A fitted model's guesses for real and hypothetical materials (not calculations).

[ML-PBEsol + spin-orbit coupling] rhombohedral Bi2InO4 (R-3m, rhombohedral): intrinsic resistivity at 300 K = 70 μΩ·cm
[ML-DFT (PBEsol)] tetragonal Cu6Ni4Rh3Sn6Sr3Zn11 (P4/nmm, tetragonal): intrinsic resistivity at 300 K = 22.1 μΩ·cm